HfVO4 [C2/m, #12] was studied in ML-r²SCAN+U, with HSE06's ε∞, where its total (electronic + ionic) dielectric constant equals 14.6.